Approximate values: calculated results with some random noise added.

Result for the Ru (20-21) GB with O (site 1) and H (site 3) interstitials and Cl substituting for Ru at the loose site, approximate r2SCAN level, E_seg per defect: -1.5 eV.
Applied to the Σ5(210) Rh GB co-doped with S (interstitial position 1) and Si (compact substitutional position), approximate r2SCAN gives the E_seg per defect as -1.12 eV.
Result for a Σ11(113) grain boundary in Ir with P for its roomy atom, approximate r2SCAN level, E_seg per defect: -1.92 eV.
The approximate LDA (Quantum ESPRESSO, on a learned potential's structure) functional places the E_seg per defect for a Σ17(410) grain boundary in Cu with C in hole 1 and C in hole 2 and C in hole 3 and C for its roomy atom at about -1.2 eV.
The E_seg per defect obtained with approximate LDA (VASP, on a learned potential's structure) for the Ru (11-22) GB with S_i (site 1) + V_Ru (tight site) is -1.86 eV.
